Neural-network predictions for materials that may not exist

Task: estimate the ML-r²SCAN result for Sr2Nd4Ga3C3 in C2/c.
Answer: plasma frequency 1.7 eV

Task: estimate the ML-r²SCAN result for Sc2V21B6 in Fm-3m.
Answer: bulk modulus 185 GPa

Task: estimate the ML-r²SCAN result for the (001) surface of ZnTe2 in P-421m.
Answer: ionization potential 5.2 eV

Task: estimate the ML-r²SCAN+rVV10 result for Ag3GaSiO5 in P2/c.
Answer: bulk modulus 125 GPa

Task: estimate the ML-r²SCAN+rVV10 result for Li2MnSiS4 in C2/m.
Answer: bulk modulus 41 GPa

Task: estimate the ML-r²SCAN result for SrZn2N2 (0001) in P-3m1.
Answer: ionization potential 4.1 eV

Q: What does ML-r²SCAN give for neutral V_{N} in La2MnCuN in P4/mmm (N-rich growth conditions)?
A: The formation energy is 3.5 eV.

Q: What does ML-r²SCAN give for SrB2S6 in Cmce (absolute temperature 300 K)?
A: The isotopically pure lattice thermal conductivity is 1.3 W/(m K).